Values estimated by a neural network (not first-principles results).

Crystal  Space group  System  Functional  Remark  (+/0) level relative to the valence band maximum [eV]
Si$_3$P$_4$  P-43m  substitutional O impurity at the P site (OP)  ML-DFT-HSE06  further charges may be stable  0.62
Eu$_6$Hf$_2$Te$_3$O$_{22}$  P4/mmm  substitutional Gd impurity at the Eu site (GdEu)  ML-r²SCAN with HSE06 band edges  further charges may be stable; 4f levels left out  0.99
Ca(ClO$_2$)$_2$  Ccce  Ca interstitial (Ca$_{\mathrm{i}}$)  ML-r²SCAN with HSE06 band edges  further charges may be stable  2.73
Cu$_3$POSe$_3$  Cm  substitutional Zn impurity at the Cu site (ZnCu)  ML-r²SCAN with HSE06 band edges  further charges may be stable  1.16
MgWO$_4$  P2/c  substitutional In impurity at the Mg site (InMg)  ML-r²SCAN with HSE06 band edges  further charges may be stable  4.06
Ga$_3$BP$_4$  P-43m  P-on-B antisite defect (PB)  ML-DD-RSH-CAM  further charges may be stable  1.34
MgZn$_3$S$_4$  P-43m  substitutional Ni impurity at the Mg site (NiMg)  ML-DFT-HSE06  further charges may be stable  0.28
Na$_2$O  Fm-3m  Na interstitial (Na$_{\mathrm{i}}$)  ML-r²SCAN with HSE06 band edges  further charges may be stable  3.54
La2W2O9  P-1  interstitial O  ML-DFT-HSE06  further charges may be stable  1.38
Ca$_4$SiN$_4$  P2$_1$/c  substitutional P impurity at the Si site (PSi)  ML-DFT-HSE06  further charges may be stable  2.46
CuInSe2  I-42d  F on Se's site  ML-r²SCAN with HSE06 band edges  further charges may be stable  0.79
CdGa$_2$GeAs$_4$  I-42m  Ge-on-Ga antisite defect (GeGa)  ML-DFT-HSE06  further charges may be stable  0.79